{"compound": "Ca3Ag2HgAsP9", "space_group": "#14", "method": "ML-r2SCAN+rVV10, quasi-harmonic to first order", "mean linear thermal expansion at 300 K by r2SCAN [10⁻⁶/K]": 12.3}
{"compound": "K2BaNb2O7", "space_group": "#139", "method": "ML-r2SCAN meta-GGA", "mean linear thermal expansion at 300 K [ppm/K]": 14.3}
{"compound": "Sn2Ni3", "space_group": "#139", "method": "ML-r2SCAN, quasi-harmonic to first order", "mean linear thermal expansion at 300 K by r2SCAN [10⁻⁶/K]": 14.2}
{"compound": "Mg6MnS2O6", "space_group": "P3", "method": "ML-r2SCAN, quasi-harmonic to first order", "mean linear thermal expansion at 300 K by r2SCAN [10⁻⁶/K]": 10.6}